Rough figures, taken from calculations and perturbed at random

approximate HSE06 predicts that a complex of a Ga dopant on an Al site and a Mg dopant on an Al site in sapphire (Al$_{2}$O$_{3}$) has a (+1/0) donor level above the valence band of 0.3 eV. approximate HSE06 gives a complex of a Sc dopant on a Ga site and interstitial N in GaN an association energy (Sc$_\text{Ga}^{0}$ + N$_\text{i}^{0}$ → (Sc$_\text{Ga}$-N$_\text{i}$)$^{0}$, isolated defects minus complex) of 0.76 eV. approximate HSE06 predicts that a complex of an Al dopant on a Hf site and a Ta dopant on a Hf site in monoclinic HfO$_{2}$ (space group P2$_{1}$/c) has an association energy (Al$_\text{Hf}^{-1}$ + Ta$_\text{Hf}^{0}$ → (Al$_\text{Hf}$-Ta$_\text{Hf}$)$^{-1}$, isolated defects minus complex) of 0.1 eV. approximate HSE06 predicts that a complex of a Ge dopant on an Al site and an O dopant on a N site in AlN has an association energy (p-type limit, E$_{F}$ = E$_{v}$, isolated defects minus complex) of -1.19 eV. approximate HSE06 gives B on C's site next to B on Si's site in 3C-SiC (space group F-43m) a (-1/-2) double acceptor level above the valence band of 1.62 eV. approximate HSE06 gives a complex of substitutional Pt and interstitial Si in Si (remark: Pt_Si–Si_i(+1) has rearranged away from the named sites; Pt_Si–Si_i(0) has rearranged away from the named sites) a (+1/0) donor level above the valence band of -0.18 eV.